# Values estimated by a neural network for materials that may not exist (not first-principles results)

crystal; space group; case; theory; remark; result
FrAgThS3; Cmcm, #63; (001) facet; ML-r2SCAN+rVV10; -; ionization energy 4.59 eV
Ti-Zr glass (35 at.% Zr, balance Ti); -; -; ML-r2SCAN; a learned potential made the glass; gravimetric density 5.39 g cm⁻³
CaSnO3(001) (Pnma) with a Sr2Nb2O7(010) (Cmc2_1) overlayer; -; -; ML-r2SCAN+rVV10 with HSE06 band edges; -; valence band offset (Sr2Nb2O7 relative to CaSnO3) -0.36 eV
Ga2GeO5; P-1; -; ML-r2SCAN; -; valence-band hole effective mass 3.7 m_e
CaCrO(AsO4); P2_12_12_1, #19; -; ML-r2SCAN+U; -; conduction-band effective mass 2.16 m_e
Na7InBiSb7P16Se48; P2_1, #4; -; ML-r2SCAN; -; conduction-band effective mass 1.44 m_e
Ti(0001)/NbC(001) (rock salt structure); -; -; ML-r2SCAN+rVV10; this method failed a lab check; work of separation W_sep 4.00 J m⁻²
Ir2Al; I4/mmm; (110) surface; ML-PBEsol; -; E_surf 2.46 J m⁻²